Q: What does ML-r2SCAN give for SrPd4AlSn2 [R-3m, no. 166]?
A: The free-carrier plasma frequency is 5.54 eV.

Task: estimate the ML-r2SCAN result for La5Cu2Au5 [C2/m].
Answer: free-carrier plasma frequency 3.03 eV

Q: What does ML-r2SCAN give for Ba2Sr3GaAl5 [P-6m2, no. 187]?
A: The free-carrier plasma frequency is 2.32 eV.

Q: What does ML-r2SCAN give for Sr3Mg2Zn9 [Immm]?
A: The free-carrier plasma frequency is 4.27 eV.

Task: estimate the ML-r2SCAN result for Ti3Ni2Ru [P4/mmm].
Answer: free-carrier plasma frequency 3.83 eV

Task: estimate the ML-r2SCAN result for Sc5Ga3GeO [P4/mmm, no. 123].
Answer: free-carrier plasma frequency 2.78 eV

Task: estimate the ML-r2SCAN result for Ba3H3Ga [C2/m, no. 12].
Answer: free-carrier plasma frequency 1.26 eV

Q: What does ML-r2SCAN give for CsPt9AgInAs2 [Amm2, no. 38]?
A: The r2SCAN plasma frequency is 3.28 eV.

Task: estimate the ML-r2SCAN result for Se6Cu2As [P-62m, no. 189].
Answer: free-carrier plasma frequency 2.66 eV

Task: estimate the ML-r2SCAN result for Ba3In4AgPt6Rh [Cm, no. 8].
Answer: free-carrier plasma frequency 3.20 eV

Q: What does ML-r2SCAN give for La3InN2 [P6_3/mmc, no. 194]?
A: The r2SCAN plasma frequency is 3.18 eV.

Q: What does ML-r2SCAN give for Co20Pd3B6 [Fm-3m]?
A: The free-carrier plasma frequency is 2.89 eV.

Q: What does ML-r2SCAN give for V2SiC [P63/mmc]?
A: The free-carrier plasma frequency is 4.22 eV.

Q: What does ML-r2SCAN give for Y9Cu7Pd6Au14 [Fmm2, no. 42]?
A: The free-carrier plasma frequency is 3.35 eV.

Task: estimate the ML-r2SCAN result for V2MnRuIr2Al2 [P-4m2, no. 115].
Answer: free-carrier plasma frequency 2.64 eV

Task: estimate the ML-r2SCAN result for NbFeMgSn [Pm].
Answer: free-carrier plasma frequency 2.26 eV

Q: What does ML-r2SCAN give for Mo3As2 [R-3c, no. 167]?
A: The free-carrier plasma frequency is 3.29 eV.

Q: What does ML-r2SCAN give for TaV2Au2 [I4/mmm, no. 139]?
A: The free-carrier plasma frequency is 3.16 eV.

Q: What does ML-r2SCAN give for CaPd2Fe3 [Cmcm, no. 63]?
A: The free-carrier plasma frequency is 3.41 eV.

Task: estimate the ML-r2SCAN result for Sc4RuBi [C2/c].
Answer: free-carrier plasma frequency 1.68 eV

Task: estimate the ML-r2SCAN+U result for BiCu3Rh4F12 [Im-3, no. 204].
Answer: free-carrier plasma frequency 1.18 eV

Q: What does ML-r2SCAN give for La3MgAl2 [P-42m, no. 111]?
A: The free-carrier plasma frequency is 2.29 eV.

Task: estimate the ML-r2SCAN result for O2AuGa2 [C2/m, no. 12].
Answer: free-carrier plasma frequency 4.11 eV

Task: estimate the ML-r2SCAN result for TaV2C2 [R-3m, no. 166].
Answer: free-carrier plasma frequency 4.74 eV

Q: What does ML-r2SCAN give for MnVNiSn [F-43m]?
A: The free-carrier plasma frequency is 2.83 eV.

Q: What does ML-r2SCAN give for BaCaMg4Al8Ni2 [R-3m, no. 166]?
A: The free-carrier plasma frequency is 3.77 eV.

Q: What does ML-r2SCAN give for ScAl2Cr3CoMo2 [I4mm, no. 107]?
A: The free-carrier plasma frequency is 2.32 eV.

Q: What does ML-r2SCAN give for K2W3S4 [Pm-3m]?
A: The free-carrier plasma frequency is 1.59 eV.

Task: estimate the ML-r2SCAN+rVV10 result for NbNi2TeSe [Pnma].
Answer: free-carrier plasma frequency 2.61 eV

Q: What does ML-r2SCAN give for TiCoRh6 [P4/mmm, no. 123]?
A: The free-carrier plasma frequency is 4.86 eV.

Task: estimate the ML-r2SCAN result for Y2MgBi6 [Cmmm].
Answer: free-carrier plasma frequency 4.87 eV

Q: What does ML-r2SCAN give for Hf3Nb2Si3 [P-4m2]?
A: The free-carrier plasma frequency is 2.73 eV.